Surrogate-model predictions

| Crystal | Theory | Remark | Result |
|---|---|---|---|
| NdHg(111) (Pm3̄m) with a Pd₃Sn(111) (Pm3̄m) overlayer | surrogate r2SCAN+rVV10 | - | work of interfacial separation 2.72 J/m2 |
| Ru₅Si₃(010) (Pbam) with a WSi₂(001) (I4/mmm) overlayer | surrogate r2SCAN+rVV10 | - | work of interfacial separation 4.15 J/m2 |
| P-6m2 WC(11-20) on R3m InGaZnO4(11-20) | surrogate r2SCAN+rVV10 | this method failed a lab check: work of separation | work of interfacial separation 2.54 J/m2 |
| Pt(111) bonded to ReB₂(101̄0) | surrogate r2SCAN+rVV10 | this method has passed no lab check, and failed one on pairs that react | work of separation (WoS) 4.61 J/m2 |
| Ag₂SeO₄(001) (Fddd) with a Ba₂TiO₄(010) (P2₁/c) overlayer | surrogate r2SCAN+rVV10 | - | work of interfacial separation 0.89 J/m2 |
| Pm-3m YbHg(100) on Fm-3m RbCl(110) | surrogate r2SCAN+rVV10 | this method failed a lab check: work of separation | work of interfacial separation 0.41 J/m2 |
| VB₂(101̄2) (P6/mmm) with a Nb₂C(201) (Pnma) overlayer | surrogate r2SCAN+rVV10 | - | work of interfacial separation 4.34 J/m2 |
| CuAlTe₂(001) (I4̄2d) with a TaIr₃(100) (Pm3̄m) overlayer | surrogate r2SCAN+rVV10 | this method failed a lab check: work of separation | work of interfacial separation 2.94 J/m2 |
| ZrSi(010) (Cmcm) with a NbRu(110) (P4/mmm) overlayer | surrogate r2SCAN+rVV10 | - | work of interfacial separation 4.65 J/m2 |
| SrZnF₄(001) (I4₁/a) with a Ca(100) (Fm3̄m) overlayer | surrogate r2SCAN+rVV10 | this method failed a lab check: work of separation | work of interfacial separation 2.12 J/m2 |
| Pr₂O₃(110) (Ia3̄) with a ScRh₃(110) (Pm3̄m) overlayer | surrogate r2SCAN+rVV10 | this method failed a lab check: work of separation | work of interfacial separation 2.2 J/m2 |
| P63/mcm Zr5Al3C(0001) on Fd-3m ScNi2(111) | surrogate r2SCAN+rVV10 | - | work of interfacial separation 3.97 J/m2 |
| NbTe₄(111) (P4/mcc) with a NbB(111) (Cmcm) overlayer | surrogate r2SCAN+rVV10 | - | work of interfacial separation 2.06 J/m2 |
| Pm-3m NiAl(110) on Fd-3m SrPd2(110) | surrogate r2SCAN+rVV10 | - | work of interfacial separation 2.73 J/m2 |
| NbO(100) (Pm3̄m) with a Ti₂N(110) (P4₂/mnm) overlayer | surrogate r2SCAN+rVV10 | - | work of interfacial separation 4.43 J/m2 |
| Ca₃PN(110) (Pm3̄m) with a SnO₂(110) (P4₂/mnm) overlayer | surrogate r2SCAN+rVV10 | - | work of interfacial separation 1.55 J/m2 |